Machine-learning estimates, not calculations

{"compound": "monoclinic HfO2", "space_group": "P21/c", "system": "Mn substituting for Hf paired with substitutional Nb on the Hf sublattice", "method": "ML-HSE06", "binding energy evaluated at the conduction band's bottom [eV]": -0.47}
{"compound": "SiC", "space_group": "F-43m", "system": "+1 state of substitutional Na on the C sublattice diffusing with a C vacancy, 3C", "method": "surrogate r2SCAN", "hopping barrier for long-range diffusion [eV]": 5.4}